{"compound": "nickel gold telluride NiAuTe3", "space_group": "No. 6", "method": "ML-r²SCAN", "predicted band gap with spin-orbit coupling [eV]": 0.00}
{"compound": "Zn10AgPd6AuO6", "space_group": "No. 71", "method": "ML-r²SCAN", "width of hyperbolic range [eV]": 0.099}